Estimates from a network trained on simulations for known or invented materials (not first-principles results)

## Hf<sub>0.94</sub>Al<sub>0.06</sub>O<sub>1.53</sub>N<sub>0.29</sub> glass
ML-r2SCAN+rVV10 results
remark: a learned potential made the glass
elastic modulus: 159 GPa

## Se<sub>68</sub>S<sub>17</sub>Sb<sub>15</sub> glass
ML-r2SCAN+D3 results
remark: a learned potential made the glass
formation energy: 0.01 eV/atom

## trigonal AuNNbTa [P-3m1, #164]
ML-r2SCAN, quasi-harmonic to first order results
r²SCAN orientation-averaged coefficient of linear thermal expansion at 300 K: 8.1 ppm/°C

## monoclinic CoErO<sub>8</sub>V<sub>2</sub> [P2/c, #13]
ML-r2SCAN meta-GGA results
conduction-band effective mass: 4.7 mₑ

## Ca6Rh2In [C2/m]
ML-r2SCAN meta-GGA results
predicted band gap: 0.00 eV

## rhombohedral Bi<sub>2</sub>InSe [R-3m, #166]
ML-r2SCAN+rVV10 results
shear modulus: 15.0 GPa

## GdVO<sub>4</sub>(110) (I4<sub>1</sub>/amd) with an AlN(10-10) (P6<sub>3</sub>mc) overlayer
ML-r2SCAN+rVV10 results
remark: this method failed a lab check
W<sub>sep</sub>: 1.61 J/m^2

## monoclinic AgF<sub>4</sub>Li<sub>2</sub>(31-1) [C2/c, #15], from the bulk band edges
ML-HSE06 hybrid DFT results
VBM depth below vacuum: 8.52 eV